Surrogate-model predictions

Crystal; Theory; Remark; Work of separation [J/m²]
HfSi(001) [Pnma]/DyCl3(021) [Cmcm] stack; ML-r2SCAN+rVV10; this method failed a lab check: work of separation; 0.74
Pd4Se(110) [P-42_1c]/Nb2O5(100) [C2/c] stack; ML-r2SCAN+rVV10; this method failed a lab check: work of separation; 1.26
P63/mmc Hf(10-10) on P21/c Co2Al9(011); ML-r2SCAN+rVV10; -; 3.77
MgAg(110) [Pm-3m]/ZnSnSb2(110) [I-42d] stack; ML-r2SCAN+rVV10; this method failed a lab check: work of separation; 1.23
ScSb(100) [Fm-3m]/InSe(0001) [R3m] stack; ML-r2SCAN+rVV10; this method failed a lab check: work of separation; 0.21
HfN(110)/Ce(001) interface; ML-r2SCAN+rVV10; this method has passed no lab check, and failed one on pairs that react; 3.13
CsPbBr3(110) [Pm-3m]/SrIn2O4(001) [Pnma] stack; ML-r2SCAN+rVV10; -; 0.8
TaB(101)/Pt3Sn(111) interface; ML-r2SCAN+rVV10; this method has passed no lab check, and failed one on pairs that react; 3.9
SrMoO4(001)/Ru(0001) interface; ML-r2SCAN+rVV10; this method failed a lab check: a work of adhesion's change between two substrates; 0.99
Fdd2 Ba3P4(010) on Cmcm CaPtO3(010); ML-r2SCAN+rVV10; -; 2.75
Ag(111) [Fm-3m]/Ca4As2O(001) [I4/mmm] stack; ML-r2SCAN+rVV10; this method failed a lab check: work of separation; 1
LaSn3(100) [Pm-3m]/TiSi(110) [Pnma] stack; ML-r2SCAN+rVV10; -; 1.85